Output of a DFT surrogate (not calculations).

[ML-r²SCAN, quasi-harmonic to first order] Ni19Si12 (C2): r²SCAN orientation-averaged coefficient of linear thermal expansion at 300 K = 10.7 10⁻⁶/K
[ML-r²SCAN, quasi-harmonic to first order] Ta4Ag3Al4C2 (P-3m1): r²SCAN orientation-averaged coefficient of linear thermal expansion at 300 K = 10.1 10⁻⁶/K
[ML-r²SCAN] Ti2GeC3 (Pmmn): orientation-averaged linear expansion coefficient α(300 K) = 7.0 10⁻⁶/K
[ML-r²SCAN+rVV10, quasi-harmonic to first order] SmK3Sb2 (Ibam): r²SCAN orientation-averaged coefficient of linear thermal expansion at 300 K = 20.1 10⁻⁶/K
[ML-r²SCAN] BiTa4Ac7K4O24 (P-1): orientation-averaged linear expansion coefficient α(300 K) = 9.1 10⁻⁶/K
[ML-r²SCAN] SnV2Ti3Li3Se12 (P3m1): orientation-averaged linear expansion coefficient α(300 K) = 15.9 10⁻⁶/K
[ML-r²SCAN, quasi-harmonic to first order] BiNi2Cr2Mn2O12 (P-4m2): r²SCAN orientation-averaged coefficient of linear thermal expansion at 300 K = 6.8 10⁻⁶/K
[ML-r²SCAN] Sr10(AsO4)6S (P-3): orientation-averaged linear expansion coefficient α(300 K) = 12.4 10⁻⁶/K
[ML-r²SCAN, quasi-harmonic to first order] In5Ru6Ta (Cmmm): r²SCAN orientation-averaged coefficient of linear thermal expansion at 300 K = 9.2 10⁻⁶/K
[ML-r²SCAN, quasi-harmonic to first order] Ca3SrS4 (P-1): r²SCAN orientation-averaged coefficient of linear thermal expansion at 300 K = 13.5 10⁻⁶/K
[ML-r²SCAN, quasi-harmonic to first order] AgF (Fm-3m): r²SCAN orientation-averaged coefficient of linear thermal expansion at 300 K = 21.3 10⁻⁶/K
[ML-r²SCAN+rVV10] CdMg2As2 (Pmma): orientation-averaged linear expansion coefficient α(300 K) = 13.8 10⁻⁶/K
[ML-r²SCAN] Ga7In2Al2P11 (Pmn21): orientation-averaged linear expansion coefficient α(300 K) = 5.2 10⁻⁶/K
[ML-r²SCAN, quasi-harmonic to first order] V23Fe10Pt17 (Imm2): r²SCAN orientation-averaged coefficient of linear thermal expansion at 300 K = 9.0 10⁻⁶/K
[ML-r²SCAN, quasi-harmonic to first order] Mn3W2Si (P63/mmc): r²SCAN orientation-averaged coefficient of linear thermal expansion at 300 K = 7.1 10⁻⁶/K
[ML-r²SCAN+rVV10] Cd3NiTe4 (P-43m): orientation-averaged linear expansion coefficient α(300 K) = 5.3 10⁻⁶/K
[ML-r²SCAN, quasi-harmonic to first order] Zr9Fe6B8W6 (Pmmm): r²SCAN orientation-averaged coefficient of linear thermal expansion at 300 K = 6.0 10⁻⁶/K
[ML-r²SCAN, quasi-harmonic to first order] ZnAgIrMg (F-43m): r²SCAN orientation-averaged coefficient of linear thermal expansion at 300 K = 14.8 10⁻⁶/K
[ML-r²SCAN] Sn2Zn2Sr (F-43m): orientation-averaged linear expansion coefficient α(300 K) = 18.9 10⁻⁶/K
[ML-r²SCAN+U] NaFeMo2O8 (C2/c): orientation-averaged linear expansion coefficient α(300 K) = 13.5 10⁻⁶/K
[ML-r²SCAN, quasi-harmonic to first order] CdMg4S5 (R-3m): r²SCAN orientation-averaged coefficient of linear thermal expansion at 300 K = 16.4 10⁻⁶/K
[ML-r²SCAN] Ba3Sr9Ta6S2O33 (Cc): orientation-averaged linear expansion coefficient α(300 K) = 11.4 10⁻⁶/K
[ML-r²SCAN] Pd3Ni2 (P-3m1): orientation-averaged linear expansion coefficient α(300 K) = 13.1 10⁻⁶/K
[ML-r²SCAN, quasi-harmonic to first order] Mg12Ga6SnAu2 (C2/m): r²SCAN orientation-averaged coefficient of linear thermal expansion at 300 K = 19.5 10⁻⁶/K
[ML-r²SCAN] Ta3Li4SbO12 (R3): orientation-averaged linear expansion coefficient α(300 K) = 10.3 10⁻⁶/K
[ML-r²SCAN] TaSb2 (P63/mmc): orientation-averaged linear expansion coefficient α(300 K) = 8.0 10⁻⁶/K
[ML-r²SCAN] Ti4CrIn3 (P4/mmm): orientation-averaged linear expansion coefficient α(300 K) = 10.7 10⁻⁶/K
[ML-r²SCAN] V2Ti2C3O (Fmmm): orientation-averaged linear expansion coefficient α(300 K) = 6.9 10⁻⁶/K
[ML-r²SCAN, quasi-harmonic to first order] V2Cu2Tl3O8 (C2/c): r²SCAN orientation-averaged coefficient of linear thermal expansion at 300 K = 15.0 10⁻⁶/K
[ML-r²SCAN] Al2Ca8Si (Immm): orientation-averaged linear expansion coefficient α(300 K) = 16.9 10⁻⁶/K
[ML-r²SCAN] NdBN3H3 (P63/m): orientation-averaged linear expansion coefficient α(300 K) = 13.8 10⁻⁶/K
[ML-r²SCAN] Sc2Rh2In (P4/mbm): orientation-averaged linear expansion coefficient α(300 K) = 11.9 10⁻⁶/K